# Values estimated by a neural network for real and hypothetical materials (not calculations)

Task: estimate the ML-HSE06 hybrid DFT result for Ga3SbS6 (P2/c).
Answer: E_form -0.62 eV/atom

Q: What does ML-r2SCAN meta-GGA give for Pt3Pd2Zn3 (P-62m)?
A: The E_form is -0.44 eV/atom.